the cubic CuI(110)/RbLuSe2(10-14) interface was studied in ML-r²SCAN+rVV10 (remark: this method failed a lab check), where its work of separation equals 0.39 J/m². the Mg2SiO4(010)/SnO2(100) interface was studied in ML-r²SCAN+rVV10 (remark: this method failed a lab check), where its work of separation equals 1.73 J/m². the NbFeSb(110)/LaScO3(100) interface was studied in ML-r²SCAN+rVV10 (remark: this method failed a lab check), where its work of separation equals 2.10 J/m². the hexagonal BN(0001)/Sm(0001) interface was studied in ML-r²SCAN+rVV10 (remark: this method failed a lab check), where its work of separation equals 0.79 J/m². Within ML-r²SCAN+rVV10, the Sr3V2O8(0001)/GaAs(111)A interface, coincidence cell 2 (remark: this method failed a lab check) is found to have a work of separation of 0.89 J/m². P63/mmc Sr(10-11) on P-3m1 SrMg2N2(0001) was studied in ML-r²SCAN+rVV10 (remark: this method failed a lab check), where its work of separation equals 0.75 J/m². Within ML-r²SCAN+rVV10, the NiB(010)/ZnGa2Se4(001) interface, coincidence cell 2 (remark: this method failed a lab check) is found to have a work of separation of 1.17 J/m². the CrSBr(001)/BaMg2As2(0001) interface was studied in ML-r²SCAN+rVV10 (remark: this method failed a lab check), where its work of separation equals 0.39 J/m². Within ML-r²SCAN+rVV10, the Ba2ZnAs2(010)/tetragonal GeO2(100) interface (remark: this method failed a lab check) is found to have a work of separation of 0.78 J/m². Within ML-r²SCAN+rVV10, the Pt6Si5(001)/monoclinic MoTe2(001) interface (remark: this method failed a lab check) is found to have a work of separation of 0.95 J/m². the YAlO3(001)/Li3P(0001) interface was studied in ML-r²SCAN+rVV10 (remark: this method failed a lab check), where its work of separation equals 1.12 J/m². Within ML-r²SCAN+rVV10, the Ti9Se2(100)/LaOF(101) interface (remark: this method failed a lab check) is found to have a work of separation of 1.46 J/m². the PtSn2(110)/B(10-11) interface was studied in ML-r²SCAN+rVV10 (remark: this method failed a lab check), where its work of separation equals 2.29 J/m². Within ML-r²SCAN+rVV10, Fm-3m YB12(100) on Pm-3m BaSnO3(110), fit 4 (remark: this method failed a lab check) is found to have a work of separation of 2.61 J/m². Within ML-r²SCAN+rVV10, the NiSi(001)/CaF2(110) interface (remark: this method failed a lab check) is found to have a work of separation of 0.82 J/m². the Lu2Ti2O7(110)/CaZn2As2(0001) interface was studied in ML-r²SCAN+rVV10 (remark: this method failed a lab check), where its work of separation equals 0.64 J/m². Within ML-r²SCAN+rVV10, the PbS(111)/HgCdTe2(100) [zincblende (110)] interface (remark: this method failed a lab check) is found to have a work of separation of 0.33 J/m². Within ML-r²SCAN+rVV10, R32 Ni3S2(21-31) on Pmc21 ScAlN2(110) [wurtzite (10-10)], fit 4 (remark: this method failed a lab check) is found to have a work of separation of 1.51 J/m². the LaH2(111)/Fe3Al(100) interface was studied in ML-r²SCAN+rVV10 (remark: this method failed a lab check), where its work of separation equals 2.22 J/m². the CaO(100)/RbNdS2(0001) interface was studied in ML-r²SCAN+rVV10 (remark: this method failed a lab check), where its work of separation equals 0.18 J/m². the CrO2(100)/FeNi(101) interface was studied in ML-r²SCAN+rVV10 (remark: this method failed a lab check), where its work of separation equals 3.05 J/m². Within ML-r²SCAN+rVV10, the MgTe2O5(010)/ErAuSn(110) interface (remark: this method failed a lab check) is found to have a work of separation of 1.77 J/m². Within ML-r²SCAN+rVV10, the Rb2Se3(010)/cubic CdSe(110) interface, coincidence cell 2 (remark: this method failed a lab check) is found to have a work of separation of 0.46 J/m². Within ML-r²SCAN+rVV10, the Sm2O2Te(101)/MgGeAs2(001) interface (remark: this method failed a lab check) is found to have a work of separation of 0.88 J/m².